H44C26N2O7 in P2_1, monoclinic by ML-hybrid DFT (HSE06) => formation energy -0.27 eV per atom
YAgGeSe3 in P3m1, trigonal by ML-r2SCAN+rVV10 => formation energy -0.94 eV per atom
Cr3In4Co2Ir3 in R-3m by ML-DFT (r2SCAN) => formation energy -0.06 eV per atom
Ba4Mg2Sn7Pt8Au5 in P-4m2, tetragonal by ML-DFT (r2SCAN) => formation energy -0.72 eV per atom